Learned estimates of DFT results:

When neutral v_O in Ag₇Se₈O₂₄ (space group Pm) is calculated with ML-DFT (r2SCAN), the change in net spin moment caused by a single vacancy is -0.013 Bohr magnetons. When YInSiSe₄ (space group I-4) is calculated with ML-r2SCAN+rVV10, the elastic tensor component C33 is 45 GPa. We ran ML-DFT (r2SCAN) on Pt₂CuAg₈ (space group Immm) and found that its R(633 nm) is 66.2 %. When Ge₈Nb₂Fe (space group C2/m) is calculated with ML-DFT (r2SCAN), the magnitude of the spin polarization at the Fermi level is 0.3 %.